# Values estimated by a neural network for possibly hypothetical materials (not calculations)

compound  space group  case  method  remark  result
RbTiSnCl6  C2  -  ML-r2SCAN+U+rVV10 and HSE06  -  static dielectric constant ε$_{0}$ 11
MgZn$_{2}$S$_{3}$  #36  -  ML-DFT-r2SCAN  without LO-TO splitting  top zone-centre optical mode 357 cm^-1
RhSe  #225  neutral vacancy on the Se sublattice ($\mathrm{V_{Se}}$), selenium-rich environment  ML-r2SCAN+rVV10  -  E$_{f}$ 2.1 eV
BaSr2As2S8  I4/mmm  -  ML-DFT-r2SCAN  -  ion-clamped dielectric constant (r²SCAN) 4.9